# Output of a DFT surrogate

| Crystal | Space group | Functional | T_vis of a 10 nm film [%] |
|---|---|---|---|
| intermetallic CaCuZnGa2 | P4/nmm, #129 | ML-r²SCAN | 31.6 |
| intermetallic Sr3Ga3NiIr4 | Cc, #9 | ML-r²SCAN | 27.4 |